Estimated by a model fitted to DFT

With ML-predicted HSE06, we obtain for Al_int, q = +3 in zinc-blende ZnTe a migration barrier of 1.17 eV.
Calculations on the nearest-neighbour pair of interstitial Cl and a single Ca atom replacing Mo in bulk 2H-MoS2 with ML-HSE06 yield a binding energy for all-neutral constituents of 1.99 eV.
With estimated HSE06, we obtain for Re on Al's site next to interstitial Na in α-Al2O3 in R-3c a binding energy (Fermi level at the valence band's top) of -1.5 eV.
With surrogate HSE06, we obtain for the 1NN complex of the Cd-on-Mg substitution with Zn substituting for Mg in rock-salt MgO (remark: shallow levels aren't counted) a transition level below conduction band (-1/-2) of 0.04 eV.
Calculations on a Na_i interstitial paired with a sodium atom at an interstitial site in α-quartz SiO2 with ML-estimated HSE06 yield a binding energy for Na_i(-1) + Na_i(+1) → Na_i–Na_i(0) of 2.23 eV.
With estimated r2SCAN, we obtain for the Ca interstitial in the +2 charge state in LiTaO3 (rhombohedral) an activation energy for migration of 2.06 eV.
With estimated HSE06, we obtain for a complex of a single Li interstitial and the K interstitial at nearest-neighbour separation in germanium a binding energy (positive if they attract) (K_i(+1) + Li_i(+1) → K_i–Li_i(+2)) of -0.16 eV.
With surrogate HSE06, we obtain for a complex of arsenic at a carbon site and interstitial sodium in 4H-SiC a complex binding energy for total charge 0 of 0.06 eV.
Calculations on the 0 state of interstitial Mo in Cu2O in Pn-3m (cuprite) with ML-r2SCAN yield a migration barrier of 1.06 eV.
Calculations on a nearest-neighbor pair of an O interstitial and substitutional Mn on the Ga sublattice in wurtzite GaN in P63mc with surrogate HSE06 yield an association energy for Mn_Ga(-1) + O_i(0) → Mn_Ga–O_i(-1) of 0.44 eV.
Calculations on a complex of an As atom occupying an Al site and Ta in place of one La atom in rhombohedral LaAlO3 with ML-estimated HSE06 (remark: shallow levels aren't counted) yield a transition level above valence band (+2/+1) of 3.95 eV.
Calculations on Re on Ga's site next to interstitial O in zinc-blende GaSb with ML-predicted HSE06 (remark: shallow levels aren't counted) yield a transition level above valence band (+1/0) of 0.25 eV.